Machine-learned estimates follow: all values approximate what the named method would give, and none is a calculation or measurement. Some random noise has been added.

With exchange and correlation described by ML-HSE06, the incremental interstitial binding energy for a complex of one vacancy and three As on adjoining lattice sites in Ge after capturing one vanadium atom in an interstitial position (remark: all defects neutral) is 2.5 eV.
The table lists the ML-HSE06 association energy (neutral defects, positive = bound) for the (Mn_Ge + Zr_Ge) complex in zinc-blende Si₀.₅Ge₀.₅ (atomically ordered alloy) as 0.7 eV.
We report the ML-HSE06 E_bind (neutral pair from neutral constituents, positive means attraction) for a complex of vanadium substituting for silicon and a fluorine interstitial defect in zinc blende SiGe (ordered mixed crystal) as 2.0 eV.
Note that the ML-HSE06 E_bind (neutral defects, energy released on pairing) for the Ag–Mo complex (Ag_Si–Mo_i) in Si-I is about 1.8 eV.
The binding energy of the added interstitial for a single nickel interstitial attached to the vacancy-centred Al4V cluster in Ge (remark: all defects neutral), according to ML-HSE06, is 2.1 eV.
The predicted capture energy (drop in energy on adding one neutral interstitial to the neutral cluster) for the tungsten interstitial attached to a vacancy decorated with one As on adjacent substitutional sites in diamond cubic Si (Fd-3m), using ML-HSE06, is 3.2 eV.
In this work, the interstitial trapping energy (energy before capture minus energy after, neutral charge states throughout) for an extra zirconium atom between lattice sites added to a vacancy decorated with four C on adjacent substitutional sites in α-germanium at the ML-HSE06 level is 5.9 eV.
Within ML-HSE06, the complex binding energy (> 0 is attractive) for neutral defects for a Co–Ni defect pair (Co$_\text{Ge}$–Ni$_\text{Si}$) in zinc blende Si$_{0.5}$Ge$_{0.5}$ (alloy with ordered site occupancy) comes to about 0.19 eV.
For Sb on Si's site next to interstitial B in zinc-blende SiGe (F-43m, an ordered alloy), the binding energy E_b (neutral pair from neutral constituents, isolated defects minus complex) expected from ML-HSE06 is 0.71 eV.
Question: For the Ru_i defect attached to the vacancy-dopant cluster CV in diamond-cubic Ge, what is the trapping energy (energy released when the neutral cluster binds one more neutral interstitial) in ML-HSE06? Answer: 4.8 eV.
ML-HSE06 Eb (positive if bound) for neutral pair from neutral constituents for a Hf interstitial defect adjacent to substitutional Ba in Ge: 2.5 eV.
The entry for a vacancy decorated with three S on adjacent substitutional sites in diamond cubic silicon with the titanium interstitial attached (remark: all defects neutral) records the ML-HSE06 interstitial-to-cluster binding energy as about 1.5 eV.
Here the overall cluster binding energy (all species neutral, positive when more stable than the fully separated parts) for a monovacancy with one Be and two As substituted in its first shell in diamond-cubic Ge (Fd-3m) is given by ML-HSE06 as 3.6 eV.
The ML-HSE06 E_bind (neutral pair from neutral constituents, positive means attraction) for a complex of a substitutional Cu impurity and a substitutional vanadium impurity in Si (silicon) is 1.7 eV.
We consider interstitial cobalt trapped by the N2V complex in Ge (remark: all defects neutral), for which the ML-HSE06 interstitial trapping energy is about 2.35 eV.
Using ML-HSE06, we find that the complex binding energy (positive if bound) for neutral pair from neutral constituents for palladium on the germanium site next to scandium on the silicon site in zinc-blende SiGe (F-43m, no. 216, ordered alloy structure) is 2.0 eV.
